Machine-learning estimates for materials that may not exist (not calculations)

1. K2CdGeTe4 (0 1 0) (space group I222, #23): ML-RPBE RPBE-calculated hydrogen adsorption energy ΔE_H* 1.09 eV
2. Ni2BiSe2 (0001) (space group P63/mmc, #194): ML-RPBE OH adsorption energy (RPBE) 1.44 eV
3. Cu5Ge7 (1 0 1) (space group I4mm, #107): ML-r²SCAN adsorption energy E_ads of H at the r2SCAN level -0.04 eV
4. ZnSi2RuO7 (2 0 1) (space group Pnma, #62): an ML model of the study of adsorption in HSE06+D4 (starting from r2SCAN's structures) adsorption energy of hydrogen from HSE06 with the D4 dispersion correction -1.44 eV
5. WRh4Pd3 (0001) (space group P63/mmc, #194): an ML model of the study of adsorption in HSE06 (starting from r2SCAN's structures) E_ads of CO (HSE06) -1.69 eV
6. La5Si3 (1 1 0) (space group C2/m, #12): ML-RPBE CH3 adsorption energy (RPBE) 0.10 eV
7. W5PbO11 (1 0 0) (space group C2/c, #15): an ML model of the study of adsorption in HSE06+D4 (starting from r2SCAN's structures) HSE06-D4 adsorption energy of OH 0.25 eV
8. PtPS (1 0 0) (space group P213, #198): an ML model of the study of adsorption in HSE06 (starting from r2SCAN's structures) chlorine adsorption energy calculated with the HSE06 hybrid functional -0.46 eV
9. Y5ZnIn4 (space group P4/mmm), (113) surface: an ML model of the study of adsorption in HSE06+D4 (starting from r2SCAN's structures) adsorption energy of oxygen from HSE06 with the D4 dispersion correction -2.89 eV
10. fresnoite-type VBa2Si2O8 (1 1 0): ML-RPBE RPBE-calculated hydrogen adsorption energy ΔE_H* -0.49 eV
11. Mg2CuBS4 (0 1 1) (space group Pmn21, #31): ML-r²SCAN adsorption energy E_ads of H at the r2SCAN level 1.22 eV
12. CaCuIn (space group P-62m), (0001) surface: an ML model of the study of adsorption in HSE06+D4 (starting from r2SCAN's structures) adsorption energy of sulfur from HSE06 with the D4 dispersion correction -2.76 eV
13. Pd7YSb2 (1 1 2) (space group I4/mmm, #139): ML-BEEF-vdW, on RPBE's structures S adsorption energy (BEEF-vdW) -1.37 eV
14. SrPt4 (space group I4/mmm), (112) surface: an ML model of the study of adsorption in HSE06 (starting from r2SCAN's structures) carbon adsorption energy calculated with the HSE06 hybrid functional 1.82 eV
15. MoSnBaO6 (1 1 0) (space group Pm, #6): an ML model of the study of adsorption in HSE06+D4 (starting from r2SCAN's structures) HSE06-D4 adsorption energy of NH3 -1.29 eV
16. SmBS3 (0 1 0) (space group Pna21, #33): ML-RPBE RPBE-calculated hydrogen adsorption energy ΔE_H* 1.06 eV
17. ordered SbTe0.5Se2.5 (1 3 1) (space group Cmcm, #63): ML-RPBE RPBE-calculated oxygen adsorption energy ΔE_O* 1.52 eV
18. Sc6Pt5 (space group I4/mmm), (101) surface: ML-BEEF-vdW, on RPBE's structures S adsorption energy (BEEF-vdW) -2.93 eV
19. ordered BaSe0.75S0.25 (1 1 0) (space group Pmmm, #47): an ML model of the study of adsorption in HSE06+D4 (starting from r2SCAN's structures) adsorption energy of hydrogen from HSE06 with the D4 dispersion correction 1.20 eV
20. Ag4Si (3 1 0) (space group I4/m, #87): ML-r²SCAN adsorption energy E_ads of O at the r2SCAN level -0.36 eV
21. Ag2Nb2Sc2Ba2Se15 (0 0 1) (space group P21/m, #11): an ML model of the study of adsorption in HSE06+D4 (starting from r2SCAN+rVV10's structures) adsorption energy of oxygen from HSE06 with the D4 dispersion correction 1.53 eV
22. Ta3K10B2Se15 (0 1 1) (space group P-1, #2): ML-RPBE RPBE-calculated hydrogen adsorption energy ΔE_H* 0.11 eV
23. Ga2Zn3Y (2 1 -1) (space group C2/m, #12): ML-r²SCAN adsorption energy E_ads of F at the r2SCAN level -1.82 eV
24. Ba3NbSiPt12Au25 (2 2 1) (space group P4/mmm, #123): ML-BEEF-vdW, on RPBE's structures E_ads of CO (BEEF-vdW) -1.49 eV